Task: estimate the ML-r2SCAN with hybrid band edges result for an a-In₂Hf₂O₇/GaN stack (remark: a learned potential made the glass; this method failed a lab check).
Answer: electron barrier -0.20 eV